Estimates for ideal, clean interfaces

| crystal | theory | remark | work of separation [J/m^2] |
|---|---|---|---|
| tetragonal InBi(001) on top of hexagonal LaZn5(11-21) | ML-r²SCAN+rVV10 | - | 1.23 |
| F-43m CdTe(100) on F-43m ErAuSn(110) | ML-r²SCAN+rVV10 | - | 1.16 |
| Fm-3m LaN(100) on Cmcm La3TaO7(001) | ML-r²SCAN+rVV10 | - | 1.96 |
| hexagonal Mg(0001) on top of t-ZrO2(001) | ML-r²SCAN+rVV10 | this method failed a lab check: work of separation | 0.96 |
| Fm-3m ZrC(100) on Pm-3m ZrIr3(111) | ML-r²SCAN+rVV10 | - | 3.17 |
| Fm-3m Au(100) on Pnma PdSi(101) | ML-r²SCAN+rVV10 | - | 2.49 |
| D0a Cu3Al(100) on top of trigonal V6C5(0001) | ML-r²SCAN+rVV10 | - | 3.92 |
| body-centered cubic W(100) on top of cubic YP(100) | ML-r²SCAN+rVV10 | - | 2.77 |
| tetragonal TiAl(101) on top of tetragonal Ba2TiSi2O8(100) | ML-r²SCAN+rVV10 | this method failed a lab check: work of separation | 1.26 |
| orthorhombic FeAl3Si2(001) on top of bcc Cs(100) | ML-r²SCAN+rVV10 | - | 1.13 |
| tetragonal W2B(211) on top of hexagonal Hf5Al3N(10-10) | ML-r²SCAN+rVV10 | - | 4.34 |
| trigonal Sm2O2S(0001) on top of cubic Rb2PtCl6(111) | ML-r²SCAN+rVV10 | - | 0.56 |
| cubic Laves phase LuIr2(100) on top of trigonal Ta2C(0001) | ML-r²SCAN+rVV10 | - | 5.11 |
| P63/mmc CuS(0001) on Fm-3m LiBr(100) | ML-r²SCAN+rVV10 | this method failed a lab check: work of separation | 0.4 |
| B3 BeTe(111)A on top of hexagonal ZnS(0001)A | ML-r²SCAN+rVV10 | - | 1.2 |
| Y(0001)/anti-CdI2-type Ta2C(01−12) | ML-r²SCAN+rVV10 | this method has passed no lab check, and failed one on pairs that react | 3.31 |
| cubic RbHgF3(110) on top of hexagonal BeO(11-20) | ML-r²SCAN+rVV10 | - | 1.15 |
| fcc Cu(111) on top of orthorhombic ZrPtGe(100) | ML-r²SCAN+rVV10 | - | 3.36 |
| Ca(111)/Si-terminated X1 oxyorthosilicate-type La2SiO5(010) | ML-r²SCAN+rVV10 | this method failed a lab check: a work of adhesion's change between two substrates | 1.01 |
| hexagonal MnAs(10-10) on top of cubic C(111) | ML-r²SCAN+rVV10 | this method failed a lab check: work of separation | 2.96 |
| P-3m1 CaCd2Sb2(0001) on F-43m GaP(100) | ML-r²SCAN+rVV10 | - | 1.01 |
| cubic BaMoO3(110) on top of orthorhombic LaLuO3(100) | ML-r²SCAN+rVV10 | this method failed a lab check: work of separation | 2.73 |
| rutile-type RuO2(110) on top of orthorhombic Ag2BaSnS4(001) | ML-r²SCAN+rVV10 | this method failed a lab check: work of separation | 0.87 |
| P6422 TaSi2(10-11) on C2/m CoGe(100) | ML-r²SCAN+rVV10 | - | 3.15 |
| Al(001)/ruthenium diboride-type RuB2(210) | ML-r²SCAN+rVV10 | this method has passed no lab check, and failed one on pairs that react | 2.75 |
| P-3m1 TiTe2(0001) on Pnma GeSe(100) | ML-r²SCAN+rVV10 | this method failed a lab check: work of separation | 0.34 |
| rhombohedral Ba3Nb2O8(0001) on top of yellow TlI(010) | ML-r²SCAN+rVV10 | - | 0.53 |
| Fm-3m MgO(100) on P42/mnm GeO2(100) | ML-r²SCAN+rVV10 | - | 0.84 |
| AgMg(110)/fluorite-type CoSi2(110) | ML-r²SCAN+rVV10 | this method has passed no lab check, and failed one on pairs that react | 2.27 |
| tetragonal BaSe3(001) on top of tetragonal NiSi3P4(100) | ML-r²SCAN+rVV10 | - | 0.88 |
| orthorhombic Ag2O3(010) on top of half-Heusler NbFeSb(110) | ML-r²SCAN+rVV10 | - | 6.31 |
| hexagonal Ti2AlC(0001) on top of chalcopyrite AgInTe2(001) | ML-r²SCAN+rVV10 | this method failed a lab check: work of separation | 2.99 |